# Surrogate-model predictions for real and hypothetical materials (not first-principles results)

Calculations on a Ni3Y gate electrode on amorphous Al2O3 with ML-r2SCAN (remark: a learned potential made the glass; this method failed a lab check) yield an effective work function of 3.71 eV. Calculations on a W3Pt gate electrode on amorphous ZrO2, with 7 O/nm² at the interface with ML-r2SCAN (remark: a learned potential made the glass; this method failed a lab check) yield an effective work function of 4.73 eV.